Output of a DFT surrogate for materials that may not exist.

Ru2Co2IrPtGa2 in P-4m2 was studied in ML-DFT (r2SCAN), where its bulk modulus B equals 231 GPa.
Within ML-DFT (r2SCAN), monoclinic Ba₄Ir₃C₅ in C2/m, no. 12 is found to have a bulk modulus B of 67 GPa.